Surrogate-model predictions for known or invented materials (not simulated directly):

Na(110) on a SiC(110) (zinc blende structure) substrate by ML-r2SCAN+rVV10 with HSE06 band edges → electron injection barrier 0.5 eV